# A fitted model's guesses for materials that may not exist (not calculations)

ML-DFT-PBEsol gives Ba$_{2}$Zn$_{3}$In (Cm, No. 8) a predicted band gap of 0.0 eV.